These calculated values have been blurred a little, so none is exact

{"compound": "TiO2", "space_group": "I41/amd", "system": "Cl migration by the vacancy mechanism, anatase, on O's site, paired with a vacancy of O, charge +3", "method": "approximate r2SCAN meta-GGA", "remark": "The r2SCAN search in 96 sites also met a path whose top is at only about 1.5 eV", "migration barrier (in all three dimensions) [eV]": 2.31}
{"compound": "HfO2", "space_group": "P21/c", "system": "Li migration by the interstitial mechanism, monoclinic, charge +1", "method": "approximate r2SCAN meta-GGA", "migration barrier (within the (1 0 0) plane) [eV]": 1.49}
{"compound": "bixbyite scandium sesquioxide", "system": "potassium interstitial migration, +1 charge state", "method": "approximate HSE06 hybrid DFT", "migration barrier (in all three dimensions) [eV]": 1.79}
{"compound": "3C-carborundum", "system": "silicon-vacancy-assisted migration of silicon-site tellurium, neutral", "method": "approximate r2SCAN meta-GGA", "remark": "r2SCAN's barrier changed by +0.47 eV from the smaller supercell to the larger, so it may not be converged in the cell's size; The program warned of excitonic_instability at the lowest form or on the highest hop, so an electronic state may not be the lowest; At the highest saddle the closed shell isn't the lowest electronic state", "migration barrier (in all three dimensions) [eV]": 5.19}
{"compound": "WC-type tantalum(III) nitride", "system": "tantalum-vacancy-assisted migration of tantalum-site aluminum", "method": "approximate r2SCAN meta-GGA", "remark": "2 of the search's elastic bands or relaxations gave no result, which could hide a lower path", "migration barrier (within the (0 0 1) plane) [eV]": 3.58}
{"compound": "hcp titanium", "system": "nitrogen interstitial migration", "method": "approximate r2SCAN meta-GGA", "migration barrier (in all three dimensions) [eV]": 1.91}
{"compound": "tetragonal tin(II) oxide", "system": "germanium interstitial migration, neutral", "method": "approximate HSE06 hybrid DFT", "migration barrier (within the (0 0 1) plane) [eV]": 0.91}
{"compound": "aluminium arsenide (AlAs)", "system": "carbon interstitial migration, neutral, unpaired electrons: 2", "method": "approximate HSE06 hybrid DFT", "remark": "The search reached its limit of time before it had tried every likely hop, so a lower path is likelier than usual; If the spin changes on the way, to 0 unpaired electrons, the barrier in r2SCAN could be as low as 0.93 eV; If the spin changes on the way, to 0 unpaired electrons, the barrier in HSE06 could be as low as 0.80 eV", "migration barrier (in all three dimensions) [eV]": 1.62}
{"compound": "monoclinic zirconium(IV) oxide", "system": "silver interstitial migration, +1 charge state", "method": "approximate r2SCAN meta-GGA", "migration barrier (in all three dimensions) [eV]": 1.95}
{"compound": "rutile germanium(IV) oxide", "system": "boron interstitial migration, +3 charge state", "method": "approximate r2SCAN meta-GGA", "migration barrier (along [0 0 1]) [eV]": 0.55}
{"compound": "rutile tin(IV) oxide", "system": "palladium interstitial migration, +2 charge state", "method": "approximate r2SCAN meta-GGA", "migration barrier (along [0 0 1]) [eV]": 0.55}
{"compound": "rhombohedral lithium metatantalate", "system": "manganese interstitial migration, +3 charge state, unpaired electrons: 4", "method": "approximate HSE06 hybrid DFT", "migration barrier (within the (0 0 1) plane) [eV]": 1.95}